| Crystal | Space group | System | Functional | Migration barrier [eV] |
|---|---|---|---|---|
| Li3AuS2 | Ibam | Li migration by the vacancy mechanism, charge: 1, path: the easiest | ML-HSE06 on a learned potential's paths | 0.46 |
| AgCoS2 | R-3m | S migration by the vacancy mechanism, charge: -2, path: the easiest | ML-r²SCAN on a learned potential's paths | 1.66 |
| tetragonal MgBS2 | I-42d, tetragonal | magnesium vacancy (V_Mg) diffusion, ion charge: 1, path: the easiest | ML-r²SCAN on a learned potential's paths | 0.69 |
| rhombohedral CdAl4As4Se | R3m, rhombohedral | cadmium vacancy (V_Cd) diffusion, ion charge: 2, path: the easiest | ML-HSE06 on a learned potential's paths | 0.81 |
| orthorhombic Sr3Ge4 | Cmcm, orthorhombic | Ge_i migration, path: the easiest | ML-r²SCAN on a learned potential's paths | 0.56 |
| tetragonal Si(CN2)2 | I4122, tetragonal | carbon vacancy (V_C) diffusion, ion charge: 2, path: the easiest | ML-HSE06 on a learned potential's paths | 1.38 |
| monoclinic Sr2GeSe4 | P21/c, monoclinic | strontium vacancy (V_Sr) diffusion, ion charge: 2, path: the easiest | ML-HSE06 on a learned potential's paths | 0.87 |
| trigonal CuMnPtO6 | P-31c, trigonal | oxygen vacancy (V_O) diffusion, path: the easiest | ML-r²SCAN on a learned potential's paths | 1.18 |
| tetragonal Ba2Mg2OSe2F2 | I4/mmm, tetragonal | Ba_i migration, ion charge: 2, path: the easiest | ML-r²SCAN on a learned potential's paths | 0.68 |
| tetragonal In2AlP3 | I-4m2, tetragonal | P_i migration, path: the easiest | ML-r²SCAN+rVV10 on a learned potential's paths | 0.92 |
| ZnZrSiPo4 | Imma | Zn migration by the vacancy mechanism, path: the easiest | ML-r²SCAN on a learned potential's paths | 0.83 |
| Ca3GeO | Pnma | Ca migration by the interstitial mechanism, charge: 2, path: the easiest | ML-r²SCAN+rVV10 on a learned potential's paths | 0.22 |
| tetragonal Ca2ScPd9 | P4/mmm, tetragonal | Pd_i migration, path: the easiest | ML-r²SCAN on a learned potential's paths | 0.33 |
| orthorhombic Lu3NbO7 | C2221, orthorhombic | lutetium vacancy (V_Lu) diffusion, ion charge: 3, path: the easiest | ML-HSE06 on a learned potential's paths | 2.16 |
| trigonal Mo2C | P-31m, trigonal | molybdenum vacancy (V_Mo) diffusion, path: the easiest | ML-r²SCAN on a learned potential's paths | 2.46 |
| Fe2TeSe | P4mm | Te migration by the vacancy mechanism, charge: 2, path: the easiest | ML-HSE06 on a learned potential's paths | 1.35 |
| pyrochlore Y2Mn2O7 | - | O_i migration, path: the easiest | ML-HSE06 on a learned potential's paths | 1.21 |
| tetragonal Sr7CdCu14Ir2O32 | I41/a, tetragonal | oxygen vacancy (V_O) diffusion, ion charge: -2, path: the easiest | ML-HSE06 on a learned potential's paths | 1.13 |
| Sc3PbC | Pm-3m | Sc migration by the vacancy mechanism, path: the easiest | ML-r²SCAN on a learned potential's paths | 1.82 |
| cubic Ba6Y2O | Fm-3m, cubic | barium vacancy (V_Ba) diffusion, path: the easiest | ML-r²SCAN on a learned potential's paths | 0.39 |
| tetragonal AgCdPo2 | P-4m2, tetragonal | polonium vacancy (V_Po) diffusion, ion charge: -2, path: the easiest | ML-HSE06 on a learned potential's paths | 0.62 |
| triclinic Pb2Si15O32 | P1, triclinic | silicon vacancy (V_Si) diffusion, ion charge: 3, path: the easiest | ML-HSE06 on a learned potential's paths | 2.24 |
| orthorhombic CdGeP2 | Imm2, orthorhombic | cadmium vacancy (V_Cd) diffusion, ion charge: 2, path: the easiest | ML-HSE06 on a learned potential's paths | 0.83 |
| hexagonal CsDyS2 | P63/mmc, hexagonal | sulfur vacancy (V_S) diffusion, ion charge: -2, path: the easiest | ML-r²SCAN+rVV10 on a learned potential's paths | 1.29 |
| trigonal CdS | P3221, trigonal | cadmium vacancy (V_Cd) diffusion, ion charge: 2, path: the easiest | ML-r²SCAN+rVV10 on a learned potential's paths | 0.56 |
| trigonal Na14Ca2O9 | P-3, trigonal | sodium vacancy (V_Na) diffusion, ion charge: 1, path: the easiest | ML-HSE06 on a learned potential's paths | 0.41 |
| tetragonal CaSn2S3 | I4/mmm, tetragonal | Ca_i migration, ion charge: 2, path: the easiest | ML-HSE06 on a learned potential's paths | 0.66 |
| monoclinic K5CrPtN2O12 | P21/c, monoclinic | N_i migration, ion charge: 1, path: the easiest | ML-r²SCAN on a learned potential's paths | 1.03 |
| orthorhombic Sr2SiCO6 | Pnma, orthorhombic | Sr_i migration, ion charge: 2, path: the easiest | ML-r²SCAN on a learned potential's paths | 0.71 |
| SrMnWO6 | P21/m | O migration by the vacancy mechanism, charge: -2, path: the easiest | ML-HSE06 on a learned potential's paths | 0.86 |
| tetragonal Ba2GeSe4 | I4/mmm, tetragonal | barium vacancy (V_Ba) diffusion, ion charge: 2, path: the easiest | ML-HSE06 on a learned potential's paths | 0.81 |
| InTlAs2 | P-4m2 | In migration by the interstitial mechanism, charge: 3, path: the easiest | ML-HSE06 on a learned potential's paths | 0.77 |